A fitted model's guesses for materials that may not exist:

With ML-r²SCAN+rVV10 with HSE06 band edges, we obtain for a graphite contact to ML GaTe (remark: this method failed a lab check) an electron barrier of 1.0 eV. Calculations on YNiBi(110) (F-43m) on Li(100) (Im-3m) with ML-r²SCAN+rVV10 (remark: this method failed a lab check) yield a work of separation of 1.5 J/m². With ML-r²SCAN and HSE06, we obtain for WInMg2O6 [No. 1] a static permittivity of 16. With ML-r2SCAN, we obtain for the (10-10) facet of BaKP [No. 189] an adsorption energy of H2O by r2SCAN of -0.8 eV.